Crystal	Space group	System	Theory	Remark	Result
Ca$_{5}$In$_{2}$P$_{6}$	Pbam, orthorhombic	chromium on the indium site ($\mathrm{Cr_{In}}$), in the growth environment that most promotes this defect	ML-r²SCAN with HSE06 band edges	further charges may be stable	formation energy with Fermi level in mid gap 0.72 eV
Sn$_{3}$S$_{4}$	P2$_{1}$/c, monoclinic	antimony on the tin site ($\mathrm{Sb_{Sn}}$)	an ML model of the study of a defect (r²SCAN+rVV10, against HSE06's band edges)	further charges may be stable	defect's formation energy in mid-gap, under the growth that favours it 0.34 eV